These calculated values have been blurred a little, so none is exact

Formula; Symmetry; Case; Theory; Remark; Result
corundum (Al2O3); -; Mg in place of one Al atom paired with Zn at an Al site; approximate HSE06; -; reaction energy gain for Mg_Al(-1) + Zn_Al(0) → Mg_Al–Zn_Al(-1) 0.26 eV
Hf0.5Zr0.5O2 in hafnia's polar orthorhombic form, with Hf and Zr in alternate (001) planes; -; Ta on the Hf site; approximate HSE06; some electrons of Ta_Hf(-3) may be the host's own; ε(-1/-3) − E_V 5.02 eV
polar orthorhombic HfO2; -; first-neighbour pair formed by Y at a site normally held by Hf and the Ti_Hf substitutional defect; approximate HSE06; -; ε(-2/-3) above the valence band maximum 5.45 eV
α-quartz SiO2; -; nearest-neighbour pair of the C-on-O substitution and Mg on the Si sublattice; approximate HSE06; the host may rearrange around Mg_Si(0); binding energy (positive if they attract) (C_O(0) + Mg_Si(0) → C_O–Mg_Si(0)) 5.24 eV
4H-SiC; P63mc; single Ti atom replacing Si in the first coordination shell of the O-on-C substitution; approximate HSE06; -; binding energy, neutral complex from neutral partners 1.11 eV